Within ML-HSE06, YBiSiO₅ in Pbca, #61 is found to have a predicted least direct gap of 5.2 eV. Ce₂Rh₂Ga in Cmce, #64 was studied in ML-r²SCAN, where its universal anisotropy index equals 2.0. Cs₃RbAg₄Ge₂Se₈ in Fddd, #70 was studied in ML-r²SCAN, where its transverse sound speed equals 1.3 km/s. A (010) slab of Y₂NiNbO₆ in P2₁/c, #14 was studied in ML-r2SCAN+U, where its tensile surface stress averaged over directions equals 1.0 N/m. Lithium replacing magnesium in Mg₂Sn₂As₃P in C2, #5 (in the growth that favours it most) was studied in ML-r2SCAN+rVV10 with HSE06 band edges (remark: further charges may be stable), where its formation energy with Fermi level at valence band top (charge -1) equals 1.5 eV. Within ML-r2SCAN shifted to the HSE06 gap, KThF₅ in P1̄, #2 is found to have a predicted onset above band gap of 0.15 eV. Within ML-r2SCAN shifted to the HSE06 gap, RbSbF₆ in R3̄, #148 is found to have a birefringence at 589 nm of 0.008. Pr₂ZnO₄ in I4/mmm, #139 was studied in ML-r2SCAN+U and HSE06, where its refractive index equals 2.1. Ca2Pd6SiAs in C2/m was studied in ML-r²SCAN, where its colour CIELAB (L*) equals 77. Within ML-r2SCAN+rVV10, BaSrAg2Sb2 in P63/mmc is found to have an elastic constant (C44) of 27 GPa. Mn₂CuAu₉ in P4/mmm, #123 was studied in ML-r²SCAN, where its net moment equals 0.00 μB per atom. Within ML-r²SCAN, RhTi₅ in Cm, #8 is found to have a transverse sound speed of 3.1 km/s.